formula & space group & system & theory & median lifetime (heat carriers) [ps] \\
\hline
OsPr$_{2}$NaO$_{6}$ & No. 14 & for T = 300 K & ML-DFT (r2SCAN) & 12.9 \\
WNdO$_{4}$Cl & No. 12 & for T = 300 K & ML-DFT (r2SCAN) & 5.0 \\
HgCuGd$_{3}$S$_{7}$ & No. 173 & for T = 300 K & ML-DFT (r2SCAN) & 11.8 \\
GdAsS & No. 62 & for T = 300 K & ML-DFT (r2SCAN) & 11.1 \\
VNaRb$_{2}$I$_{6}$ & No. 12 & for T = 300 K & ML-r2SCAN+U+rVV10 & 4.06 \\
ordered Cs$_{0.5}$K$_{1.5}$NiO$_{2}$ & No. 71 & for T = 300 K & ML-r2SCAN+U & 2.35 \\
PtZnBa$_{3}$O$_{6}$ & No. 167 & for T = 300 K & ML-DFT (r2SCAN) & 5.2 \\
Na6Zn14PbSe7O12 & P63 & at 300 K & ML-DFT (r2SCAN) & 11.2 \\
ZnAsS & No. 62 & for T = 300 K & ML-DFT (r2SCAN) & 52 \\
Sm5B4N9 & Pbcm & at 300 K & ML-DFT (r2SCAN) & 8.1 \\
Ra2Ag(BO3)2 & C2/m & at 300 K & ML-DFT (r2SCAN) & 8.2 \\
Sr$_{2}$GeSe$_{2}$S$_{2}$ & No. 40 & for T = 300 K & ML-r2SCAN+rVV10 & 8.0 \\
BaMg$_{3}$Te$_{4}$ & No. 215 & for T = 300 K & ML-r2SCAN+rVV10 & 11.7 \\
ZnBe$_{3}$Te$_{4}$ & No. 215 & for T = 300 K & ML-r2SCAN+rVV10 & 81 \\
NiAlCr4S8 & F-43m & at 300 K & ML-DFT (r2SCAN) & 32.7 \\
AgSb(AsO4)2 & R-3 & at 300 K & ML-DFT (r2SCAN) & 1.18 \\